Surrogate-model predictions

[surrogate r2SCAN+rVV10] Fdd2 Sr3As4(110) on P4/nmm PrOCl(001): work of separation = 0.5 J/m²
[surrogate r2SCAN+rVV10] Al (001)/molybdenum disilicide-structured MoSi2 (101) interface (remark: this method has passed no lab check, and failed one on pairs that react): work of separation = 2.7 J/m²
[surrogate r2SCAN+rVV10] Pnma LaYO3(100) on P-43n Ag3PO4(110): work of separation = 1.3 J/m²
[surrogate r2SCAN+rVV10] Ca (111) grown on A15 W (100): work of separation = 2.6 J/m²
[surrogate r2SCAN+rVV10] LaCd (110) grown on FeSe2 (101) (remark: this method failed a lab check: work of separation): work of separation = 2 J/m²
[surrogate r2SCAN+rVV10] Cu (001)/FeSi-structured CoSi (001) interface (remark: this method has passed no lab check, and failed one on pairs that react): work of separation = 3.2 J/m²
[surrogate r2SCAN+rVV10] SnO2 (100) grown on CuAlS2 (101): work of separation = 1.3 J/m²
[surrogate r2SCAN+rVV10] FePt (001) grown on MgTe2 (100) (remark: this method failed a lab check: work of separation): work of separation = 2.2 J/m²
[surrogate r2SCAN+rVV10] Pr (0001) grown on CuInSe2 (101) (remark: this method failed a lab check: work of separation): work of separation = 2.3 J/m²
[surrogate r2SCAN+rVV10] Sr2Nb5O9 (001) grown on LiCl (100) (remark: this method failed a lab check: work of separation): work of separation = 0.8 J/m²
[surrogate r2SCAN+rVV10] Dy (10-10) grown on YB12 (110): work of separation = 4.5 J/m²
[surrogate r2SCAN+rVV10] LaOBr (001) grown on AgBr (100): work of separation = 0.5 J/m²
[surrogate r2SCAN+rVV10] Re (0001)/calcite-structured MgCO3 (10−14) interface (remark: this method failed a lab check: a work of adhesion's change between two substrates): work of separation = 0.7 J/m²
[surrogate r2SCAN+rVV10] Na(110) on YTaO4(−111) (M′-fergusonite structure) (remark: this method failed a lab check: a work of adhesion's change between two substrates): work of separation = 0.6 J/m²
[surrogate r2SCAN+rVV10] Ir (001)/δ-MoN-structured MoN (10−10) interface (remark: this method has passed no lab check, and failed one on pairs that react): work of separation = 3.8 J/m²
[surrogate r2SCAN+rVV10] Fd-3m YIr2(110) on Fm-3m Cu(100): work of separation = 3.7 J/m²
[surrogate r2SCAN+rVV10] PdTe (10-11) grown on MoGe2 (001): work of separation = 2.2 J/m²
[surrogate r2SCAN+rVV10] CuAl (11-2) grown on YNiSb (110) (remark: this method failed a lab check: work of separation): work of separation = 2.4 J/m²
[surrogate r2SCAN+rVV10] Cu (100) grown on ZrRh3 (100): work of separation = 3.8 J/m²
[surrogate r2SCAN+rVV10] Ni3C (01-12) grown on Mg4Nb2O9 (0001) (remark: this method failed a lab check: work of separation): work of separation = 1.9 J/m²
[surrogate r2SCAN+rVV10] Fd-3m TiW(111) [bcc (111)] on Pm-3m AuZn(111): work of separation = 4.3 J/m²
[surrogate r2SCAN+rVV10] A15 W (110) grown on AlSb (110) (remark: this method failed a lab check: work of separation): work of separation = 2.7 J/m²
[surrogate r2SCAN+rVV10] Li (110) grown on Cs (100): work of separation = 0.3 J/m²
[surrogate r2SCAN+rVV10] Bi (0001) grown on BeTe (111)B (remark: this method failed a lab check: work of separation): work of separation = 0.3 J/m²